Estimated by a model fitted to DFT

ML-r2SCAN gives interstitial Hf atoms in the +2 charge state in SiC (4H) a migration barrier of 2.31 eV.
ML-r2SCAN gives the +2 state of interstitially diffusing Hf in ZnTe (zinc-blende) a hopping barrier for long-range diffusion of 1.46 eV.
ML-estimated r2SCAN predicts that Ru atom at an interstitial site, q = +3 in HfO2 (polar orthorhombic) has a migration barrier of 3.2 eV.
ML-predicted r2SCAN gives interstitially diffusing Ta in charge state +3 in ZrSiO4 (zircon-type) a hopping barrier for long-range diffusion of 0.58 eV.
surrogate r2SCAN predicts that As migration by the vacancy mechanism in GaP (F-43m) (zinc-blende, on P's site, paired with a vacancy of P, charge -1) has a migration barrier of 2.75 eV.
estimated HSE06 gives Sb in interstitial configuration [-1] in CaF2 (Fm-3m) (fluorite-type) a migration barrier of 0.78 eV.
surrogate r2SCAN predicts that the +3 state of the Mo interstitial in TiO2 (rutile) has a migration barrier of 1.75 eV.
surrogate HSE06 predicts that C on As moving with a neighbouring V_As with charge +2 in GaAs (F-43m) (zinc-blende) has a migration barrier of 2.35 eV.
ML-predicted r2SCAN predicts that interstitial Co atoms [+2] in Si2N2O (Cmc21) (orthorhombic) has a migration energy of 0.49 eV.
surrogate r2SCAN gives the Co interstitial in charge state +2 in cuprite Cu2O an energy barrier for diffusion (excluding formation) of 0.57 eV.
ML-r2SCAN predicts that Sc(i) with charge +3 in Al2O3 (R-3c) (corundum) has a diffusion barrier of 3.61 eV.
ML-predicted r2SCAN predicts that the -2 state of Be-site Ge with an adjacent Be vacancy in BeO (P63mc) (wurtzite) has a migration barrier of 2.24 eV.
estimated HSE06 gives Zr_i with charge +2 in Sc2O3 (Ia-3) (bixbyite) a migration enthalpy of 2.14 eV.
ML-predicted HSE06 predicts that the Be_Ge-V_Ge pair in charge state -6 in GeO2 (P42/mnm) (rutile) has a kinetic barrier to long-range diffusion of 2.21 eV.
ML-r2SCAN predicts that mobile interstitial Fe carrying total charge +1 in rhombohedral LiTaO3 has a migration barrier of 1.16 eV.
estimated r2SCAN predicts that Br_int in the -1 charge state in YOF (R-3m) (rhombohedral) has a migration barrier of 1.24 eV.
surrogate HSE06 predicts that the +1 state of the Ti interstitial in wurtzite GaN has a diffusion barrier of 1.86 eV.
estimated r2SCAN predicts that Ta hopping via vacancies in BAs (F-43m) (zinc-blende, on B's site, paired with a vacancy of B, charge 0) has a rate-limiting migration barrier of 3.89 eV.
ML-HSE06 predicts that Lu interstitial in charge state +3 in zinc-blende ZnSe has a migration barrier of 1.48 eV.
ML-predicted r2SCAN predicts that Br(i) with charge -1 in La2O3 (hexagonal) has a migration barrier of 0.98 eV.
ML-estimated r2SCAN predicts that W(Si) diffusing via V(Si) in fluorite-type CoSi2 has a migration energy of 2.35 eV.
ML-estimated r2SCAN predicts that vacancy-mediated Bi diffusion in Ta (Im-3m) (bcc, on Ta's site, paired with a vacancy of Ta) has a migration barrier of 1.11 eV.
ML-estimated HSE06 predicts that the Co interstitial [0] in rhombohedral LaAlO3 has a migration enthalpy of 1.51 eV.
ML-estimated r2SCAN gives interstitial Pt diffusion in InP (F-43m) (zinc-blende, charge 0) a hopping barrier for long-range diffusion of 0.74 eV.